ML estimates (not calculations).

Calculations on cubic Zr$_6$Ir$_7$Al$_{16}$ (space group #225) with ML-DFT-r2SCAN yield an imaginary dielectric function ε$_2$ (interband only) at 2 eV of 18.
With ML-DFT-r2SCAN, we obtain for trigonal Hf$_3$Al$_2$NiRu$_8$Rh$_4$ (space group #165) an imaginary dielectric function ε$_2$ (interband only) at 2 eV of 29.